Estimates for ideal, clean interfaces

monoclinic MoO2(100)/cubic Mg2GeO4(111)
functional: estimated r²SCAN+rVV10
remark: this method failed a lab check: work of separation
work of separation: 2.79 J m⁻²

cubic Pt(111)/cubic GaP(111)B
functional: estimated r²SCAN+rVV10
remark: this method failed a lab check: work of separation
work of separation: 3.1 J m⁻²

Ce(001) on SrMoO4(001) (scheelite structure)
functional: estimated r²SCAN+rVV10
remark: this method failed a lab check: a work of adhesion's change between two substrates
work of separation: 1.39 J m⁻²

I41md NbAs(001) on Pm-3m CoGa(111)
functional: estimated r²SCAN+rVV10
work of separation: 5.06 J m⁻²

cubic Au(100)/tetragonal Nb4N5(100)
functional: estimated r²SCAN+rVV10
work of separation: 1.98 J m⁻²

I41/a SrMoO4(101) on Pnma BeAl2O4(100)
functional: estimated r²SCAN+rVV10
work of separation: 1.31 J m⁻²

tetragonal Zr2Si(101)/cubic MgS(100)
functional: estimated r²SCAN+rVV10
remark: this method failed a lab check: work of separation
work of separation: 1.09 J m⁻²

Pa-3 ZnSe2(100) on I4/mmm PbF4(001)
functional: estimated r²SCAN+rVV10
work of separation: 0.93 J m⁻²